Surrogate-model predictions for known or invented materials (not calculations):

We ran ML-r²SCAN on orthorhombic Si6NClO2 (#68) and found that its estimated Eg is 0.88 eV.

We ran ML-r²SCAN on Ca5LaTa3Ge6Pt4 (Immm) and found that its estimated Eg is 0.00 eV.

We ran ML-r2SCAN+rVV10 on orthorhombic Ba3In2N4 (barium indium nitride) (#52) and found that its estimated Eg is 1.32 eV.

When CdCaSCl2 (Cmcm) is calculated with ML-r2SCAN+rVV10, the estimated Eg is 3.19 eV.

When orthorhombic GaIr2 intermetallic (#71) is calculated with ML-r²SCAN, the estimated Eg is 0.00 eV.

We ran ML-r2SCAN+rVV10 on RbH2SeBr (Pmma) and found that its estimated Eg is 4.13 eV.

We ran ML-r²SCAN on hexagonal TcTi2C (technetium titanium carbide) (#194) and found that its estimated Eg is 0.00 eV.

We ran ML-r²SCAN on orthorhombic lanthanum scandium oxide (#63) and found that its estimated Eg is 3.71 eV.

We ran ML-r²SCAN on NiPd12Cu3 (P4/mmm) and found that its estimated Eg is 0.00 eV.

We ran ML-r²SCAN on trigonal YZnNpO6 (yttrium zinc neptunium oxide) (#163) and found that its estimated Eg is 1.23 eV.

When tetragonal Ni2YSrO (nickel yttrium strontium oxide) (#123) is calculated with ML-r²SCAN, the estimated Eg is 0.00 eV.

We ran ML-r²SCAN on tetragonal CaTi4Ir2AuC3 (#99) and found that its estimated Eg is 0.00 eV.

We ran ML-r²SCAN on RaBaCaSeO6 (F-43m) and found that its estimated Eg is 2.92 eV.

We ran ML-r²SCAN on orthorhombic ZrTaCr2Fe10Os8 (#35) and found that its estimated Eg is 0.00 eV.

When orthorhombic La2Pt2Ga intermetallic (#65) is calculated with ML-r²SCAN, the estimated Eg is 0.00 eV.

We ran ML-r²SCAN on orthorhombic Sc2CrAl intermetallic (#71) and found that its estimated Eg is 0.00 eV.

When tetragonal ThMn2Ga2 intermetallic (#139) is calculated with ML-r²SCAN, the estimated Eg is 0.00 eV.

When YCo4Al (P-6m2) is calculated with ML-r²SCAN, the estimated Eg is 0.00 eV.

When tetragonal Ba2Ca2Cu2P4H4S9 (#107) is calculated with ML-r²SCAN, the estimated Eg is 2.15 eV.

We ran ML-r2SCAN+rVV10 on tetragonal silver bismuth ditelluride (#123) and found that its estimated Eg is 0.00 eV.

We ran ML-r²SCAN on triclinic Gd2TiZnGa2O8 (#2) and found that its estimated Eg is 0.59 eV.

We ran ML-r2SCAN+rVV10 on monoclinic BCN (#8) and found that its estimated Eg is 0.45 eV.

We ran ML-r2SCAN+rVV10 on Ag2LaS3 (P-3m1) and found that its estimated Eg is 0.00 eV.

When trigonal Al2YGa3O9 (aluminum yttrium gallium oxide) (#158) is calculated with ML-r²SCAN, the estimated Eg is 4.12 eV.